Predictions of a model fitted to DFT for known or invented materials.

With ML-r²SCAN, we obtain for As1 Mg1 O5 Sc1 (P212121) (at 300 K) a phonon thermal conductivity of the isotopically pure crystal of 2.82 W/m-K.